crystal  method  remark  energy per unit area required to separate the layers [J/m^2]
NbTcS4 (2L)  ML-r2SCAN+rVV10  this method failed a lab check  0.357
LiNH3I (2L)  ML-r2SCAN+rVV10  this method failed a lab check  0.272
Sn2Se (2L)  ML-r2SCAN+rVV10  this method failed a lab check  0.427
FNI (2L)  ML-r2SCAN+rVV10  this method failed a lab check  0.229
bilayer TaTe4Cl  ML-r2SCAN+rVV10  this method failed a lab check  0.308
La2PI2 (2L)  ML-r2SCAN+rVV10  this method failed a lab check  0.207
AlGeTe3 (2L)  ML-r2SCAN+rVV10  this method failed a lab check  0.249
LiReO2F4 (2L)  ML-r2SCAN+rVV10  this method failed a lab check  0.296